Calculated results with some random noise added

formula	symmetry	system	theory	remark	result
monoclinic HfO2	P21/c	Nb on Hf's site next to S on O's site	approximate HSE06 hybrid DFT	a level of Nb_Hf–S_O may be missing	(3+/+) transition level below the conduction band 3.57 eV
4H-SiC	-	O_C–As_Si	approximate HSE06 hybrid DFT	-	E_bind (isolated defects minus complex) for (As_Si-O_C)[2+] formed from As_Si[+] + O_C[+] 0.71 eV